According to ML-HSE06 + SOC, a ZnTe/AlxGa1−xP (x = 0.875) heterostructure on ZnS0.75Se0.25(110) (remark: this method failed a lab check) has a ΔE_v (ZnTe relative to Al0.875Ga0.125P) of 1.4 eV.
At the ML-DD-RSH-CAM level, Si on As's site in As2O5 [P212121] (remark: further charges may be stable) shows a (0/−) thermodynamic transition level above the valence band edge of 2.2 eV.
According to ML-r2SCAN+rVV10, bilayer AcTe (remark: this method failed a lab check) has an interfacial work of separation of 0.35 J/m2.
According to ML-r2SCAN, the (100) monoclinic SnFe2Se5 surface [P2_1/c] has a VBM depth below vacuum of 5.7 eV.
At the ML-r2SCAN+rVV10 level, the (101) orthorhombic RuTiAs surface [Pnma] shows a surface energy of 1.9 J/m2.
At the ML-r2SCAN+U level, orthorhombic Pd2CsSb2O8 [Cmcm] shows a formation enthalpy of -1.3 eV/atom.
According to ML-HSE06, a substitutional Mn impurity at the Y site in Y2O3 [No. 206] (remark: further charges may be stable) has a (+/0) thermodynamic transition level above the valence band edge of 1.7 eV.
According to ML-r2SCAN+rVV10 with HSE06 band edges, ML ZrS2 in contact with 1T-TaS2 (remark: this method failed a lab check) has an n-type Schottky barrier height of 0.4 eV.